Rough figures, taken from calculations and perturbed at random

Formula & Space group & System & Theory & Remark & Result \\
\hline
diamond cubic elemental silicon & Fd$\bar{3}$m & ($\mathrm{C_{i}}$ + $\mathrm{Au_{Si}}$) complex & approximate HSE06 & Au_Si–C_i(-1) can rearrange into a lower defect; Au_Si–C_i can rearrange into a lower defect & charge-state transition level (0/−) referenced to the VBM 0.26 eV \\
monoclinic gallia & - & ($\mathrm{Ti_{Ga}}$ + $\mathrm{C_{O}}$) complex & approximate HSE06 & - & charge-state transition level (3+/+) referenced to the VBM 2.09 eV \\
sapphire (aluminium oxide) & - & ($\mathrm{Ti_{Al}}$ + $\mathrm{La_{Al}}$) complex & approximate HSE06 & - & charge-state transition level (0/−) referenced to the VBM 6.27 eV \\
bixbyite indium sesquioxide & Ia$\bar{3}$ & ($\mathrm{F_{O}}$ + $\mathrm{C_{O}}$) complex & approximate HSE06 & C_O–F_O(+7) may not be converged; the host may rearrange around C_O–F_O(+5); C_O–F_O(+5) may not be converged & charge-state transition level (7+/5+) referenced to the VBM 0.22 eV \\
wurtzite zinc(II) oxide & - & ($\mathrm{V_{O}}$ + $\mathrm{V_{O}}$) complex & approximate HSE06 & - & charge-state transition level (2+/0) referenced to the VBM 1.91 eV \\
monoclinic hafnium dioxide & P2$_{1}$/c & ($\mathrm{Li_{i}}$ + $\mathrm{C_{O}}$) complex & approximate HSE06 & C_O–Li_i(+5) may not be converged & charge-state transition level (5+/+) referenced to the VBM 3.22 eV \\
monoclinic zirconium oxide & P2$_{1}$/c & ($\mathrm{F_{i}}$ + $\mathrm{N_{O}}$) complex & approximate HSE06 & N_O–F_i(+4) can rearrange into a lower defect; the host may rearrange around N_O–F_i(+4); N_O–F_i(+3) can rearrange into a lower defect; the host may rearrange around N_O–F_i(+3); N_O–F_i can rearrange into a lower defect & charge-state transition level (4+/3+) referenced to the VBM 0.96 eV \\
4H-carborundum & - & ($\mathrm{Mg_{Si}}$ + $\mathrm{Mg_{Si}}$) complex & approximate HSE06 & Mg_Si–Mg_Si can rearrange into a lower defect & charge-state transition level (0/−) referenced to the VBM 1.07 eV \\
hexagonal lanthanum(III) oxide & - & ($\mathrm{Ge_{La}}$ + $\mathrm{Ge_{La}}$) complex & approximate HSE06 & the host may rearrange around Ge_La–Ge_La(+3) & charge-state transition level (3+/2+) referenced to the VBM 0.54 eV \\
HfZrO4 & Pc & Al on Hf's site next to Sr on Hf's site, an ordered alloy & approximate HSE06 & the host may rearrange around Al_Hf–Sr_Hf(0); the host may rearrange around Al_Hf–Sr_Hf(-1) & charge-state transition level (0/−) referenced to the VBM 0.89 eV \\
hexagonal boron nitride & - & ($\mathrm{V_{N}}$ + $\mathrm{C_{N}}$) complex & approximate HSE06 & C_N–v_N(+2) has rearranged away from the named sites & charge-state transition level (2+/+) referenced to the VBM 0.63 eV \\
low quartz (silicon dioxide) & - & ($\mathrm{K_{i}}$ + $\mathrm{Ge_{Si}}$) complex & approximate HSE06 & the host may rearrange around Ge_Si–K_i(-1) & charge-state transition level (+/−) referenced to the VBM 5.29 eV \\
hexagonal gallium(III) nitride & - & $\mathrm{N_{i}}$ & approximate HSE06 & - & charge-state transition level (+/0) referenced to the VBM 1.6 eV \\
anatase (titania) & - & ($\mathrm{V_{O}}$ + $\mathrm{V_{O}}$) complex & approximate HSE06 & the host may rearrange around v_O–v_O(+3); at or just beyond a band edge in HSE06 & charge-state transition level (4+/3+) referenced to the VBM 3.38 eV \\